At the ML model of a learned potential level, GaAsTeSe glass (atomic ratio Ga:As:Te:Se = 13:37:22:28) shows a density of 4.83 g/cm³.